- Gd6Tm3ScO15 (space group R-3): ML-r²SCAN elastic constant (C44) 63.9 GPa